CdTiTeO6 [P63] by ML-DD-RSH-CAM with spin-orbit coupling -> estimated band gap 5.2 eV
La2Si2O5Te2 [Pna21] by ML-HSE06 -> estimated band gap 2.8 eV
ordered Zr0.125Ti0.875Ta2S6 [P63/mmc] by ML-HSE06 with spin-orbit coupling -> estimated band gap 0.0 eV
Fr2Ge7As6 [C2/m] by ML-HSE06 -> estimated band gap 1.0 eV
Ca2LaNbO6 (calcium lanthanum niobium oxide) [R-3] by ML-HSE06 -> estimated band gap 5.0 eV
MnSiF6 (manganese fluosilicate) [P-31c] by ML-HSE06 -> estimated band gap 6.9 eV
ordered Mg0.8Cd0.2Te [P2/c] by ML-HSE06 -> estimated band gap 1.6 eV
C15H12AuNO2 [P-1] by ML-HSE06 -> estimated band gap 3.4 eV